Estimated by a model fitted to DFT

{"compound": "4H-SiC", "space_group": "P63mc", "system": "nearest-neighbor pair of Fe at a C site and Be on the Si site", "method": "estimated HSE06", "complex binding energy, Be_Si(-2) + Fe_C(0) → Be_Si–Fe_C(-2) [eV]": 1.36}
{"compound": "2H-AlN", "system": "Cl at a N site paired with a Cl_i interstitial", "method": "ML-predicted HSE06", "binding energy (positive if they attract) (Cl_N(+2) + Cl_i(+1) → Cl_N–Cl_i(+3)) [eV]": -0.98}